Cu3Ga3SiSe8 (space group P-4) by ML-r2SCAN → gap to the next-higher conduction band 0.67 eV
cesium fluorosulfite (space group P2$_{1}$/m) by ML-r2SCAN → gap to the next-higher conduction band 0.01 eV
Na₅BeNbPb₂S₈ (space group C2/m, no. 12) by ML-r2SCAN+rVV10 → gap to the next-higher conduction band 0.29 eV
Hg$_{2}$BiNaO$_{4}$ (space group I-4m2) by ML-r2SCAN → gap to the next-higher conduction band 1.29 eV
Ba2CrWO6 (space group P21/m) by ML-r2SCAN → gap to the next-higher conduction band 0.30 eV
NaScCr2O8 (space group C2/m) by ML-r2SCAN → gap to the next-higher conduction band 0.27 eV
C$_{2}$O$_{4}$NbF$_{5}$ (space group P-1) by ML-r2SCAN+rVV10 → gap to the next-higher conduction band 0.03 eV
C$_{22}$H$_{4}$F$_{8}$Se$_{2}$ (space group P-1) by ML-r2SCAN+rVV10 → gap to the next-higher conduction band 0.39 eV